Surrogate-model predictions for real and hypothetical materials (not simulated directly)

With ML-r2SCAN+rVV10, we obtain for Cs2LiInP2 (Ibam, No. 72) a hole eff. mass of 1.06 m0.
Calculations on P9H9Sb3O5 (P21) with ML-r2SCAN+rVV10 yield a hole eff. mass of 1.84 m0.
With ML-r2SCAN, we obtain for CaAgP (Pnma, No. 62) a hole eff. mass of 0.243 m0.
With ML-r2SCAN+rVV10, we obtain for Rb2MgCl4 (Cmmm) a hole eff. mass of 3.3 m0.
With ML-r2SCAN, we obtain for Ba8Sr7TiSi14O45 (P1, No. 1) a hole eff. mass of 17.7 m0.
Calculations on CdInPSe (R3m, No. 160) with ML-r2SCAN+rVV10, averaged at 300 K yield an average hole effective mass of 0.52 m0.
Calculations on K2Te5 (Pa-3, No. 205) with ML-r2SCAN yield a hole eff. mass of 1.35 m0.
With ML-r2SCAN, we obtain for NaSrCoH6 (F-43m, No. 216) a hole eff. mass of 48 m0.
Calculations on ZnAlPO4 (Imma, No. 74) with ML-r2SCAN+U yield a hole eff. mass of 1.27 m0.
Calculations on Mo2(PO4)3 (P1) with ML-r2SCAN+U yield a hole eff. mass of 14.3 m0.
With ML-r2SCAN+U, we obtain for Ca4MgFe8O17 (C2, No. 5) a hole eff. mass of 3.11 m0.
Calculations on Ag3SbTe3 (P2_13, No. 198) with ML-r2SCAN+rVV10 yield a hole eff. mass of 0.97 m0.
Calculations on LuFe3Ag3F15 (Immm) with ML-r2SCAN+U yield a hole eff. mass of 12.5 m0.
With ML-r2SCAN, we obtain for RaAl2Si2O8 (P-3, No. 147) a hole eff. mass of 7.8 m0.
With ML-r2SCAN, we obtain for CaReO4Cl (C2/m, No. 12) a hole eff. mass of 5.6 m0.
With ML-r2SCAN+rVV10, we obtain for C26H34Br4Np2 (P-1) a hole eff. mass of 36 m0.
Calculations on LiCaCuSnS4 (I-4, No. 82) with ML-r2SCAN+rVV10 yield a hole eff. mass of 1.76 m0.
With ML-r2SCAN+U, we obtain for Ag2CuCoF6 (P2_1/c, No. 14) a hole eff. mass of 5.2 m0.
With ML-r2SCAN, we obtain for Au4SiP8 (I41/a) a hole eff. mass of 0.62 m0.
With ML-r2SCAN, averaged at 300 K, over all directions, we obtain for AgVBeAlS4 (P2_1, No. 4) an average hole effective mass of 6.4 m0.
Calculations on C10H17F2N3 (P2_1, No. 4) with ML-r2SCAN+rVV10 yield a hole eff. mass of 9.6 m0.
With ML-HSE06 with spin-orbit coupling where it matters, averaged at 300 K, over all directions, we obtain for BaCaAg4Ge2S8 (P-1) (carriers: holes) a ⟨m_h*⟩ (HSE06) of 0.60 m0.
With ML-r2SCAN, we obtain for Ca2Cu2ZrSe5 (C2/m, No. 12) a hole eff. mass of 0.67 m0.
Calculations on Tl2CrTiBr6 (P-1, No. 2) with ML-r2SCAN+U+rVV10 yield a hole eff. mass of 5.9 m0.